Surrogate-model predictions for possibly hypothetical materials (not simulated directly).

compound, space group, case, method, remark, result
Ba2GeTe3 (11-1) surface, C2/c, -, ML-r2SCAN+rVV10, -, valence band maximum below the vacuum level 4.5 eV
Sn3Ta/HfSiO4 stack, -, -, ML-r²SCAN, a learned potential made the glass; this method failed a lab check, effective workfunction Φ_eff 4.5 eV
Mn2O(GaO4), P-1, -, ML-r2SCAN+U, -, hole mass 3 m_e
InTe, R3m, Sb at the Te position (Sb_Te), ML-HSE, further charges may be stable, (0/-) charge transition level above the VBM 0.0 eV